{"compound": "Al₀.₇₅Ga₀.₂₅O₁.₅ glass", "method": "an ML model of a learned potential", "mass density [g cm⁻³]": 3.31}
{"compound": "Si₀.₄₉Ti₀.₄La₀.₁₁O₁.₉₄ glass", "method": "an ML model of a learned potential", "mass density [g cm⁻³]": 3.37}
{"compound": "silicon tantalum titanium oxynitride glass (Ta/(Si+Ta+Ti) = 0.26, Ti/(Si+Ta+Ti) = 0.04, N/(N+O) = 0.32)", "method": "an ML model of a learned potential", "mass density [g cm⁻³]": 4.04}
{"compound": "Si₀.₉Sc₀.₀₇Nb₀.₀₃O₁.₉₈ glass", "method": "an ML model of a learned potential", "mass density [g cm⁻³]": 2.28}